Estimates for ideal, clean interfaces

Ho (0001) [P6$_3$/mmc]/CoSn$_2$ (110) [I4/mcm]
functional: surrogate r²SCAN+rVV10
work per unit area to separate the interface into two free surfaces: 2.99 J/m²